Estimates for ideal, clean interfaces

Compound & Theory & Remark & Work of separation per unit area [J/m²] \\
\hline
FeB-type TiB (001) grown on monoclinic Ni$_3$Sn$_4$ (100) & estimated r²SCAN+rVV10 & - & 3.4 \\
Cmcm ZrGe2(021) on Fm-3m Au(110) & estimated r²SCAN+rVV10 & - & 2.23 \\
cubic FeNi$_3$ (111) grown on high-temperature hexagonal BaAl$_2$O$_4$ (0001) & estimated r²SCAN+rVV10 & this method failed a lab check: work of separation & 1.66 \\
orthorhombic V$_3$B$_4$ (110) grown on β-Co (111) & estimated r²SCAN+rVV10 & - & 4.52 \\
I4/mcm Cr5B3(101) on Pnma PrScO3(100) & estimated r²SCAN+rVV10 & this method failed a lab check: work of separation & 2.44 \\
monoclinic Ba$_2$Bi$_2$O$_5$ (10-1) grown on orthorhombic RuP$_2$ (010) & estimated r²SCAN+rVV10 & - & 0.47 \\
rhombohedral KLuS$_2$ (0001) grown on M-fergusonite PrNbO$_4$ (22-1) & estimated r²SCAN+rVV10 & - & 0.28 \\
cubic ThN(111) grown on rhombohedral BaSnF₆(11-20) & estimated r²SCAN+rVV10 & this method failed a lab check: work of separation & 3.77 \\